Rough figures, taken from calculations and perturbed at random.

With approximate PBE0, the (0/2−) defect level above the top of the valence band for the Nᵢ-Ta_Hf associate in monoclinic hafnium oxide (remark: Ta_Hf–N_i(-2) can rearrange into a lower defect; Ta_Hf–N_i can rearrange into a lower defect) is about 4.04 eV.
The approximate PBE0 (0/−) defect level above the top of the valence band for the Ga_Si-C_Si associate in α-quartz silica (P3₂21, no. 154) is 2.56 eV.
Approximate r2SCAN meta-GGA predicts the (+/0) defect level above the top of the valence band for the Hᵢ-O_S associate in 2H-tungsten disulfide to be about 1.21 eV.
As for the V_Hf-Ti_Hf associate in HfO₂ (hafnium oxide) (Pca2₁, no. 29) (remark: Ti_Hf–v_Hf(-5) may not be converged; Ti_Hf–v_Hf(-6) may not be converged; Ti_Hf–v_Hf can rearrange into a lower defect), the (5−/6−) defect level above the top of the valence band with approximate r2SCAN meta-GGA comes out at about 5.00 eV.
Estimated (0/2−) defect level above the top of the valence band for the Ti_Zr-Ca_Zr associate in monoclinic zirconia (remark: the host may rearrange around Ca_Zr–Ti_Zr(0)) (approximate HSE06 hybrid DFT): 1.22 eV.
Here the (0/−) defect level above the top of the valence band for C on Al's site next to Mg on Al's site in α-Al2O3 (R-3c) is given by approximate HSE06 hybrid DFT as about 5.34 eV.
The (0/−) defect level above the top of the valence band that approximate PBE0 assigns to interstitial F in InGaZnO4 (P2/m, an ordered alloy) (remark: F_i can rearrange into a lower defect) is about 1.6 eV.
If you need the (+/0) defect level above the top of the valence band for the P_Si-F_O associate in Si₂N₂O (disilicon dinitride oxide) (Cmc2₁, no. 36), approximate PBE0 gives 2.8 eV.
Note that the approximate PBE0 (2+/+) defect level above the top of the valence band for N on O's site next to N on O's site in HfO2 (Pca21) is 2.5 eV.
We consider the Ti_Al-Li_Al associate in wurtzite aluminum nitride (P6₃mc, no. 186), for which the approximate HSE06 hybrid DFT (+/0) defect level above the top of the valence band is 0.3 eV.
Modelling the V_Zr-F_O associate in monoclinic zirconia (remark: the host may rearrange around F_O–v_Zr(0); F_O–v_Zr can rearrange into a lower defect) with approximate PBE0, one finds that the (0/3−) defect level above the top of the valence band is about 2.4 eV.
With approximate r2SCAN meta-GGA, the (−/2−) defect level above the top of the valence band for the Hᵢ-V_O associate in cubic yttrium oxide is 4.95 eV.
With the approximate HSE06 hybrid DFT functional, the (0/2−) defect level above the top of the valence band for the Si_Zr-Ca_Zr associate in baddeleyite (zirconia) (remark: the host may rearrange around Ca_Zr–Si_Zr(0)) works out to about 1.6 eV.
